These calculated values have been blurred a little, so none is exact

Crystal	Space group	System	Theory	Remark	Result
MoS2	P63/mmc	Se_S + V_S complex carrying total charge 0, bulk 2H	approximate r2SCAN	At the highest saddle the closed shell isn't the lowest electronic state; If the spin changes on the way, to 2 unpaired electrons, the barrier in r2SCAN could be as low as 2.49 eV; If the spin changes on the way, to 2 unpaired electrons, the barrier in HSE06 could be as low as 2.41 eV	hopping barrier for long-range diffusion (within the (0 0 1) plane) 3.24 eV
TiO2	P42/mnm	+3 state of Al_i, rutile	approximate r2SCAN	-	migration barrier (along [0 0 1]) 0.02 eV